Q: What does ML-r2SCAN meta-GGA give for a neutral Ac monovacancy in AcOS (space group Cmce) (Ac-rich limit)?
A: The formation energy E_f is 9.4 eV.

Q: What does ML-r2SCAN meta-GGA give for a neutral O monovacancy in Sb3SeSNO (space group P-1) (O-rich limit)?
A: The formation energy E_f is 3.2 eV.

Q: What does ML-r2SCAN meta-GGA give for a neutral Co vacancy in Li2CoCrS4 (space group C2/m) (Co-rich)?
A: The formation energy E_f is 3.0 eV.

Q: What does ML-r2SCAN meta-GGA give for a neutral Ba monovacancy in Ba122 (space group I4/mmm) (Ba-rich limit)?
A: The formation energy E_f is 3.3 eV.

Task: estimate the ML-r2SCANh result for a neutral Se monovacancy in Tl3NbMo2Se4 (space group P-1) (Se-rich limit).
Answer: formation energy E_f 3.2 eV

Q: What does ML-r2SCAN meta-GGA give for a neutral Te monovacancy in Pt3Sb4Te2 (space group P31m) (Te-rich limit)?
A: The formation energy E_f is 1.6 eV.

Task: estimate the ML-r2SCAN meta-GGA result for a neutral Ir vacancy in Ir5Ge3 (space group I4/mcm) (Ir-rich).
Answer: formation energy E_f -0.1 eV

Q: What does ML-r2SCAN meta-GGA give for a neutral O monovacancy in HgBeO2 (space group R-3m) (O-rich limit)?
A: The formation energy E_f is 2.4 eV.

Task: estimate the ML-r2SCAN meta-GGA result for a neutral O monovacancy in SrAg2CuNb2O8 (space group P-1) (O-rich limit).
Answer: formation energy E_f 2.9 eV

Task: estimate the ML-r2SCAN meta-GGA result for a neutral O monovacancy in cadmium pyrotantalate (space group Cmc21) (O-rich limit).
Answer: formation energy E_f 4.5 eV

Q: What does ML-r2SCAN+rVV10 give for a neutral Ag monovacancy in AgGa3As2Te2 (space group P-4m2) (Ag-rich limit)?
A: The formation energy E_f is 0.0 eV.

Task: estimate the ML-r2SCAN meta-GGA result for a neutral N vacancy in Hf2Os7N14 (space group C2221) (N-rich).
Answer: formation energy E_f 0.1 eV

Task: estimate the ML-r2SCAN meta-GGA result for a neutral Ge monovacancy in YGe2 (space group I41/amd) (Ge-rich limit).
Answer: formation energy E_f -0.1 eV

Q: What does ML-r2SCAN meta-GGA give for a neutral Cu monovacancy in CrCuBa6 (space group P4/mmm) (Cu-rich limit)?
A: The formation energy E_f is 0.0 eV.

Task: estimate the ML-r2SCAN meta-GGA result for a neutral N monovacancy in YLa3N4 (space group P2/c) (N-rich limit).
Answer: formation energy E_f 2.1 eV

Task: estimate the ML-r2SCAN meta-GGA result for a neutral Mn monovacancy in NiMn3 (space group Pnma) (Mn-rich limit).
Answer: formation energy E_f 1.4 eV